Learned estimates of DFT results for materials that may not exist:

ML-r²SCAN+rVV10 predicts that Pm-3m CsBr(110) on P63/mmc MnBi(10-10) has a shortest distance across of 3.1 Å.